# Estimates from a network trained on simulations for possibly hypothetical materials (not simulated directly)

an ML model of a dielectric-dependent hybrid + spin-orbit coupling gives Ba0.5Sr0.5TiO3/NaSbO3 on NaNbO3(001) (remark: this method failed a lab check) a hole barrier from Ba0.5Sr0.5TiO3 into NaSbO3 of 1.2 eV.
ML-HSE06 + spin-orbit coupling predicts that the interface of In0.125Ga0.875As0.5625Sb0.4375 with In0.25Al0.75As0.75P0.25 (substrate: GaAs(001)) (remark: this method failed a lab check) has a hole barrier from In0.125Ga0.875As0.5625Sb0.4375 into In0.25Al0.75As0.75P0.25 of 1.1 eV.
ML-r2SCAN, quasi-harmonic to first order gives Cs4Na2Cr3Ge2S10 (P42/nmc) a mean linear thermal expansion coefficient at 300 K from r2SCAN of 24 ppm/°C.
an ML model of a dielectric-dependent hybrid + spin-orbit coupling gives the interface of β-Al1.25In0.5Ga0.25O3 with β-Al0.5In0.25Ga1.25O3 (substrate: β-Ga2O3(010)) (remark: this method failed a lab check) an electron barrier from β-Al1.25In0.5Ga0.25O3 into β-Al0.5In0.25Ga1.25O3 of -0.2 eV.
ML-r2SCAN predicts that W8Ru (I4/mmm, no. 139) has a bulk elastic modulus of 324 GPa.
ML-r2SCAN with HSE06 band edges gives Sr vacancy in Sr2Si (Pnma) (remark: further charges may be stable) an ε(0/-1) − E_v of 0.1 eV.
ML-r2SCAN+rVV10 gives the (11-1) surface plane of SiI4 (C2/c, no. 15) an ionization potential of 6.5 eV.
ML-r2SCAN+U gives Na6CoBr6Cl2 (R-3m, no. 166) an effective mass of electrons of 35 m_0.
ML-r2SCAN+rVV10 predicts that Ba6TeSe5 (C2/m) has a bulk elastic modulus of 39 GPa.
ML-r2SCAN predicts that the a-SiO2/a-HfO2 interface with Y–Na oxide interlayer (cation ratio 50:50, total cation dose 10.9×10¹⁴ cm⁻²) (remark: a learned potential made the glass; this method failed a lab check; the HfO2 is largely crystalline) has a ΔV_th of -1.09 V.
ML-DD-RSH-CAM gives Zn-site Pd in wurtzite-kesterite Cu2ZnSiS4 (remark: further charges may be stable) an ε(0/-1) − E_v of 2.2 eV.
ML-r2SCAN with hybrid band edges gives monolayer WS2 with an a-TmO1.71B0.19 overlayer (remark: a learned potential made the glass; this method failed a lab check; 4f levels left out) an electron barrier from WS2 into Tm1O1.71B0.19 of 3.0 eV.
ML-r2SCAN with HSE06's shift predicts that glassy aluminum yttrium oxynitride (Al0.65Y0.35O1.091N0.273) (remark: a learned potential made the glass; this method failed a lab check) has a predicted optical band gap (Tauc) of 4.5 eV.
ML-r2SCAN gives melt-quenched amorphous Fe0.74Si0.12Ta0.08Co0.06 (remark: a learned potential made the glass) a density ρ of 8.5 g/cm³.
ML-r2SCAN predicts that amorphous Mg61Al29U10 oxynitride with 8% N (remark: a learned potential made the glass) has an E_form of -2.7 eV atom⁻¹.
ML-HSE06 predicts that RbNbO3 (Amm2, no. 38) has an electronic contribution to the dielectric constant of 4.4.